crystal; theory; remark; work of separation W_sep [J/m^2]
cubic ZnSe₂ (110) deposited on cubic BaSnO₃ (100), coincidence cell 3; ML-r2SCAN+rVV10; this method failed a lab check; 0.78
rhombohedral IrF₃ (101̄4) deposited on rhombohedral B (011̄2); ML-r2SCAN+rVV10; this method failed a lab check; 3.89
P-3m1 CaCd2P2(10-11) on Fd-3m Ge(110); ML-r2SCAN+rVV10; this method failed a lab check; 0.83
cubic Fe (110) deposited on rhombohedral NaRhO₂ (101̄4), coincidence cell 3; ML-r2SCAN+rVV10; this method failed a lab check; 2.47
rhombohedral TiNb₃O₆ (101̄1) deposited on hexagonal MoSe₂ (0001); ML-r2SCAN+rVV10; this method failed a lab check; 0.45
hexagonal AuSn (101̄0) deposited on SiO₂ (110) (I4̄2d); ML-r2SCAN+rVV10; this method failed a lab check; 1.14
monoclinic TaAs₂ (100) deposited on tetragonal SnO₂ (101); ML-r2SCAN+rVV10; this method failed a lab check; 2.09
α-V₂C (010) deposited on cubic BaS (100); ML-r2SCAN+rVV10; this method failed a lab check; 1.41
trigonal HfSe₂ (0001) deposited on orthorhombic Ba₃P₄ (110); ML-r2SCAN+rVV10; this method failed a lab check; 0.51
cubic LiCl (100) deposited on fcc Cu (100), coincidence cell 4; ML-r2SCAN+rVV10; this method failed a lab check; 0.54
cubic RbAu (110) deposited on orthorhombic Bi₂GeO₅ (100); ML-r2SCAN+rVV10; this method failed a lab check; 0.82
tetragonal Si₃Ge (112) [diamond structure (110)] deposited on cubic ZrRu (110); ML-r2SCAN+rVV10; this method failed a lab check; 3.62
hexagonal Na₃P (101̄0) deposited on tetragonal MgF₂ (110); ML-r2SCAN+rVV10; this method failed a lab check; 0.51
P63/mmc CaIn2P2(0001) on R3m InSe(0001); ML-r2SCAN+rVV10; this method failed a lab check; 0.65
cubic Xe (111) deposited on hexagonal WN (0001); ML-r2SCAN+rVV10; this method failed a lab check; 0.24
kagome CoSn (101̄0) deposited on hexagonal BaAgSb (101̄0); ML-r2SCAN+rVV10; this method failed a lab check; 1.38
cubic BaF₂ (110) deposited on rhombohedral KErTe₂ (101̄1); ML-r2SCAN+rVV10; this method failed a lab check; 0.41
cubic MgSe (100) deposited on cubic LaMg₂ (100); ML-r2SCAN+rVV10; this method failed a lab check; 0.98
bcc Na (110) deposited on orthorhombic BiInO₃ (110); ML-r2SCAN+rVV10; this method failed a lab check; 1.29
cubic LaPd₃ (100) deposited on half-Heusler LiZnN (100); ML-r2SCAN+rVV10; this method failed a lab check; 2.71
monoclinic ScTaO₄ (010) deposited on tetragonal Mn₂Au (001); ML-r2SCAN+rVV10; this method failed a lab check; 1.44
cubic SrF₂ (110) deposited on cubic RbCl (100); ML-r2SCAN+rVV10; this method failed a lab check; 0.35
Pm-3m NdCd(111) on P-31m Ta2N(0001); ML-r2SCAN+rVV10; this method failed a lab check; 3.00
I4/mcm Ta2Ni(110) on Pnma ZrGe(001); ML-r2SCAN+rVV10; this method failed a lab check; 3.99
P42/mnm TiO2(101) on Fm-3m K2O(111); ML-r2SCAN+rVV10; this method failed a lab check; 0.54
rhombohedral B₁₃C₂ (011̄2) deposited on cubic NbO (100); ML-r2SCAN+rVV10; this method failed a lab check; 4.82
rock-salt LiF (100) deposited on cubic ZrO₂ (111); ML-r2SCAN+rVV10; this method failed a lab check; 0.50
Pm-3m VTc(110) on Fm-3m YB12(110); ML-r2SCAN+rVV10; this method failed a lab check; 5.17
cubic LaRh₂ (110) deposited on rhombohedral NdAlO₃ (101̄4); ML-r2SCAN+rVV10; this method failed a lab check; 1.95
fcc Th (110) deposited on cubic SrMg (110); ML-r2SCAN+rVV10; this method failed a lab check; 1.45
β-Ta₂N (112̄1̄) deposited on tetragonal SrHBr (001); ML-r2SCAN+rVV10; this method failed a lab check; 0.59
cubic In₂O₃ (100) deposited on orthorhombic YAlO₃ (110); ML-r2SCAN+rVV10; this method failed a lab check; 2.15